Predictions of a model fitted to DFT for possibly hypothetical materials (not simulated directly).

ML-hybrid DFT (HSE06) run on Pr9Ho3Ge8C3N in Imm2 (remark: 4f levels left out) finished: predicted band gap = 0.0 eV
ML-r2SCAN+rVV10 run on Sb in R-3m, dilute Al solute finished: heat of solution from its element = 0.3 eV
ML-DFT (r2SCAN) run on zirconium nickel tin phosphide (Zr6Ni3Sn3P4) in P-1 finished: formation energy = -1.0 eV per atom
ML-r2SCAN with HSE06's shift run on glassy Ta16.4Si9.2Al6O68.4 (remark: a learned potential made the glass; this method failed a lab check) finished: predicted Tauc gap = 5.0 eV